Estimated by a model fitted to DFT

surrogate r2SCAN+rVV10 run on Ni(001) on Y2O3(110) (bixbyite structure) (remark: this method failed a lab check: a work of adhesion's change between two substrates) finished: W_sep = 1.7 J/m2